Machine-learning estimates, not calculations

estimated r2SCAN predicts that interstitial P in the +3 charge state in Al2O3 (corundum) has an activation energy for migration of 2.6 eV. surrogate HSE06 predicts that mobile interstitial In, q = +3 in ZrSiO4 (space group I41/amd) (zircon-type) has a migration barrier of 0.41 eV. estimated r2SCAN gives interstitial Sr atoms carrying total charge +2 in SiC (space group F-43m) (3C) an energy barrier for diffusion (excluding formation) of 2.24 eV. surrogate HSE06 gives interstitial W diffusion in ZnS (space group F-43m) (zinc-blende, charge +1) a migration barrier of 1.05 eV. surrogate r2SCAN predicts that W on Ga moving with a neighbouring V_Ga carrying total charge 0 in GaAs (space group F-43m) (zinc-blende) has a migration barrier of 2.27 eV. ML-predicted r2SCAN gives the Zn_Si–V_Si complex in CoSi2 (space group Fm-3m) (fluorite-type) a migration barrier of 1.92 eV. ML-estimated r2SCAN predicts that nitrogen migration by the interstitial mechanism in CaF2 (space group Fm-3m) (fluorite-type, charge -3) has a long-range migration barrier of 1.42 eV. estimated r2SCAN gives interstitial S diffusion in LiTaO3 (space group R3c) (rhombohedral, charge -2) an activation energy for migration of 1.26 eV. ML-estimated DFT-r2SCAN predicts that migration of the vanadium interstitial in tetragonal ZrO₂ (space group P4₂/nmc) (q=+2) has a migration barrier of 2.53 eV. surrogate r2SCAN gives Zn interstitial in charge state +1 in Si (diamond-cubic) a migration energy of 0.44 eV. estimated HSE06 gives C in interstitial configuration, q = +4 in GeO2 (rutile) a migration enthalpy of 1.27 eV. ML-predicted r2SCAN predicts that the Hf interstitial with charge +4 in AlN (wurtzite) has a rate-limiting migration barrier of 2 eV. surrogate r2SCAN gives Zn-site K with an adjacent Zn vacancy carrying total charge -3 in ZnO (wurtzite) a migration enthalpy of 1.64 eV. ML-r2SCAN gives Ge_Sn bound to a nearest-neighbour Sn vacancy [-4] in SnO2 (rutile) a migration barrier of 2.41 eV. surrogate r2SCAN predicts that the 0 state of C atom at an interstitial site in ZnSe (zinc-blende) has an activation energy for migration of 0.94 eV. ML-predicted r2SCAN gives Au_Ge bound to a nearest-neighbour Ge vacancy in the +1 charge state in Ge (diamond-cubic) a migration barrier of 0.97 eV.